However they are worded, all statements below give machine-learned estimates of the named method's results, not calculations or measurements. Some random noise has been added.

Going by ML-estimated r²SCAN+rVV10, the work of adhesion (energy per area to part the interface into relaxed surfaces, leaving the impurity where the energy is lower) for the NiAl(110)/NiSi2(110) (fluorite structure) boundary decorated with 0.56 ML of aluminum (remark: this method has passed no lab check, and failed one on pairs that react) should be 2.6 J m-2.
The short answer is that the ML-estimated HSE06 cumulative binding energy for a vacant site bordered by three S and one Al in substitutional positions in diamond-cubic Ge (remark: all defects neutral) is about 6.86 eV.
We consider a Li interstitial defect paired with a W interstitial defect (Li_{i}–W_{i}) in zinc blende Si0.5Ge0.5 (F-43m, #216, chemically ordered alloy), for which the ML-estimated HSE06 binding energy E_b (energy released on pairing) for neutral pair from neutral constituents is 0.7 eV.
The segregation energy (minimum dopant energy over interface sites minus its energy within the semiconductor) for one tellurium atom in place of a host Si atom at the junction of a-Al2O3 and Si(001) (remark: an idealized interface; a learned potential made the glass), according to ML-estimated r2SCAN, is about -2.8 eV.
At the ML-estimated HSE06 level, the neutral-interstitial binding energy for the vacancy-dopant cluster Mg3V in diamond cubic Si (Fd-3m) with an extra boron atom between lattice sites attached is 2.7 eV.
Going by ML-estimated r2SCAN, the separation energy per unit area (after relaxation, impurity kept on the side that minimizes the energy) for Au(001) bonded to W2C(101) (ζ-Fe2N structure) with carbon at an areal density of 11.8 nm^-2 in between (remark: not checked against measurements) should be 0.9 J m-2.
In the ML-estimated HSE06 description of the nickel-tantalum pair (NiGe–TaGe) in zinc-blende SiGe (ordered alloy structure), the E_bind (positive if bound) for neutral defects is 1.7 eV.
